Neural-network predictions for real and hypothetical materials (not calculations)

compound	theory	remark	electron barrier from the first layer into the second [eV]
Hg0.625Cd0.375Te/Al0.625Ga0.375Sb on CdSe(110)	ML-HSE06+SOC	this method failed a lab check	0.92